# Machine-learning estimates for real and hypothetical materials (not simulated directly)

With ML-hybrid DFT (HSE06), we obtain for CeSbV (F4̄3m) an estimated band gap of 0.06 eV.

Calculations on LiTbTe₂ (P3m1) with ML-hybrid DFT (HSE06) (remark: 4f levels left out) yield an estimated band gap of 1.94 eV.

With ML-GW (G0W0 from HSE06), we obtain for Sb2OTi2 (P1) an estimated band gap of 0.20 eV.

Calculations on Bi₄MgS₇ (P1̄) with ML-hybrid DFT (HSE06) yield an estimated band gap of 1.83 eV.

With ML-hybrid DFT (HSE06), we obtain for Ba24Cr7MoO48 (Cm) an estimated band gap of 1.60 eV.

With ML-hybrid DFT (HSE06), we obtain for CrF₆KMg (P3̄1c) an estimated band gap of 6.03 eV.

With ML-hybrid DFT (HSE06), we obtain for BaCa2IrO5 (P1) an estimated band gap of 1.21 eV.

Calculations on CuMn₂S₂Te₂ (F4̄3m) with ML-hybrid DFT (HSE06) yield an estimated band gap of 0.00 eV.

Calculations on Au₃GaRhSb (P6₃) with ML-hybrid DFT (HSE06) yield an estimated band gap of 0.00 eV.

Calculations on Au₂BaGe₆Se₁₉Th (P2₁/m) with ML-hybrid DFT (HSE06) yield an estimated band gap of 1.03 eV.

With ML-hybrid DFT (HSE06), we obtain for MgMoN₂ (R3m) an estimated band gap of 1.32 eV.

With ML-hybrid DFT (HSE06), we obtain for Co3AsO6 (C2/c) an estimated band gap of 3.21 eV.

Calculations on ZnMnAsO6 (P-31c) with ML-hybrid DFT (HSE06) yield an estimated band gap of 0.00 eV.

Calculations on CaO₃Sc (Pnma) with ML-hybrid DFT (HSE06) yield an estimated band gap of 0.00 eV.

With ML-hybrid DFT (HSE06), we obtain for Ba₃BiO (Pm3̄m) an estimated band gap of 0.00 eV.

Calculations on AsCaO₃ (P1) with ML-hybrid DFT (HSE06) yield an estimated band gap of 4.90 eV.

With ML-hybrid DFT (HSE06), we obtain for O₁₂Y₄Zr₃ (C2/m) an estimated band gap of 5.49 eV.

With ML-hybrid DFT (HSE06), we obtain for CuF₅Li (C2/c) an estimated band gap of 2.14 eV.

With ML-hybrid DFT (HSE06), we obtain for CoTe₁₆W₇ (Pm) an estimated band gap of 0.00 eV.

With ML-hybrid DFT (HSE06), we obtain for C₁₂H₁₈ScBrN₃P (P1̄) an estimated band gap of 4.15 eV.

Calculations on B₉Na₃O₂₁S₂Se (P1̄) with ML-hybrid DFT (HSE06) yield an estimated band gap of 5.75 eV.

With ML-HSE06+D3, we obtain for Mg₈PtTe₃ (Pm3̄m) an estimated band gap of 0.00 eV.

Calculations on Fe₂Ir₃O₁₄Sb₃ (R3̄m) with ML-hybrid DFT (HSE06) yield an estimated band gap of 0.05 eV.

With ML-DD-r2SCANH with spin-orbit coupling, we obtain for O₄RhTa (Cmm2) an estimated band gap of 2.08 eV.